Estimated by a model fitted to DFT

compound & theory & remark & W$_{sep}$ [J m⁻²] \\
\hline
BaAgSb (0001) on Sr$_4$As$_2$O (101) & estimated r2SCAN+rVV10 & - & 1.1 \\
interface between Au (111) and ZrO2-terminated BaZrO$_3$ (001) (cubic perovskite structure) & estimated r2SCAN+rVV10 & this method failed a lab check: a work of adhesion's change between two substrates & 0.9 \\